Calculated results with some random noise added

alpha-Al2O3, Ti–Zn defect pair (Ti_Al–Zn_Al); approximate HSE06; transition level above valence band (0/-1): 5.12 eV
4H-SiC, Be–Cl defect pair (Be_Si–Cl_C); approximate HSE06; transition level above valence band (+1/0): 3.02 eV
monoclinic HfO2 (P21/c), C on O's site next to S on O's site; approximate HSE06 (remark: the host may rearrange around C_O–S_O(+8); C_O–S_O(+8) may not be converged; C_O–S_O(+6) may not be converged; a level of C_O–S_O may be missing); transition level above valence band (+8/+6): 0.76 eV
Si-I, N-vacancy complex (N_Si–Va_Si); approximate HSE06; transition level above valence band (+1/0): 0.38 eV
α-quartz SiO2 (P3_221, #154), Zr–Zr defect pair (Zr_Si–Zr_Si); approximate HSE06; transition level above valence band (+1/0): 0.18 eV